ML estimates.

Pb5(AsO4)3I (#176) / ML-r2SCAN / m*_DOS (electrons): 0.74 mₑ
praseodymium zirconate pyrochlore / ML-r2SCAN / compressional wave velocity: 6.93 km/s
Y4CN2 (#166) / ML-r2SCAN / density of states at the Fermi level: 0.254 per eV per atom
Er2ZnCrSi2Ge4 (#12) / ML-r2SCAN (remark: 4f moments left out) / absolute spin polarisation at the Fermi level: 0.4 %
P4/mmm FePd(001) on R-3m RbSmS2(10-14) / ML-r2SCAN+rVV10 / dipole-induced potential shift at the interface: 1.83 eV
Y11V3O24 (P1) / ML-r2SCAN / maximum thickness-shear electromechanical coupling coefficient k²: 7.0 %
ScAlNi2O2 (Immm) / ML-r2SCAN / formation energy per atom including spin-orbit coupling: -1.84 eV per atom
Ba2CaCeS4 (#10) / ML-r2SCAN+rVV10 / ρ: 4.32 g/cc
NaRhCd3 (#65) / ML-r2SCAN / Fermi-level density of states: 0.369 per eV per atom
TlClO4 (P1) / ML-r2SCAN shifted to the HSE06 gap / photovoltaic efficiency limit of a 0.5 μm film from direct optical transitions: 0.0 %
LaTi7Al14Cu2 (P4/mmm) / ML-r2SCAN / Fermi-level density of states: 0.518 per eV per atom
MgSb2O2(SiO4)2 (#1) / ML-r2SCAN shifted to the HSE06 gap / photovoltaic efficiency limit of a 0.5 μm film from direct optical transitions: 0.0 %